Within ML-r2SCAN, the (001) surface of NiIrGa2 (space group P4/mmm) is found to have a surface energy of 1.4 J m-2.
Within ML-r2SCAN+rVV10, VCa₂N₃(010) (space group No. 15) is found to have a surface energy of 1.1 J m-2.
OsAc₃(101̄4) (space group No. 167) was studied in ML-r2SCAN, where its surface energy equals 0.6 J m-2.
Within ML-r2SCAN+U, CoZnF₅(010) (space group No. 14) is found to have a surface energy of 0.4 J m-2.
Within ML-r2SCAN, Ru₈ScHf₂Y(011) (space group No. 2) is found to have a surface energy of 2.3 J m-2.
Within ML-r2SCAN+rVV10, Cu₂In₁₄Ge₉Te₁₀(011̄8) (space group No. 160) is found to have a surface energy of 0.6 J m-2.
The (001) surface of BaY2ZnO5 (space group Immm) was studied in ML-r2SCAN+U, where its surface energy equals 1.2 J m-2.
The (221) surface of Y6PtS4 (space group Cmcm) was studied in ML-r2SCAN+rVV10, where its surface energy equals 1.1 J m-2.